Crystal  Symmetry  Theory  Predicted least direct gap [eV]
rhombohedral Br6 Na2 O18 Ti1  R-3, no. 148  ML-hybrid DFT (HSE06)  4.34
MnGe8N10  R-3  ML-hybrid DFT (HSE06)  2.69
hexagonal Ag6 Cd1 O4  P6_3mc, no. 186  ML-DFT (r2SCAN)  0.46
monoclinic Br1 Eu1 Fe4 I13  C2/m, no. 12  ML-r2SCAN+U+rVV10  0.39
AmLiBr6  C2/m  ML-r2SCAN+U+rVV10  0.49
orthorhombic Nb2 O9 Pb1 Sb2  Pnma, no. 62  ML-DFT (r2SCAN)  2.60
monoclinic Ag1 Cs1 S3 Te1  P2_1/c, no. 14  ML-r2SCAN+rVV10  2.17
SrAlNbO5  C2/c  ML-hybrid DFT (HSE06)  4.75